Compound; Symmetry; Case; Method; Remark; Trap depth E_c − E_t (0/−1) [eV]
Ba₂YSbO₆; Fm3̄m, #225; tin-on-antimony substitution (Sn_Sb); ML-r2SCAN with HSE06 band edges; further charges may be stable; 4.94
Ca2Be2Cd4SiSn2Se12; P-1; N on Se's site; ML-r2SCAN+rVV10 with HSE06 band edges; further charges may be stable; 1.87